Estimates for ideal, clean interfaces

Fm-3m Mg2Sn(111) on P-3m1 CaCd2As2(10-11) by ML-estimated r²SCAN+rVV10 -> work of separation 0.83 J/m^2
AuSn (0001) grown on rhombohedral LaAlO3 (01-12) by ML-estimated r²SCAN+rVV10 (remark: this method failed a lab check: work of separation) -> work of separation 1.28 J/m^2
TaN (11-20) [P-62m] grown on AgCl (110) by ML-estimated r²SCAN+rVV10 (remark: this method failed a lab check: work of separation) -> work of separation 0.66 J/m^2
NbRuSb (110) grown on SnSe (100) [Pnma] by ML-estimated r²SCAN+rVV10 -> work of separation 1.27 J/m^2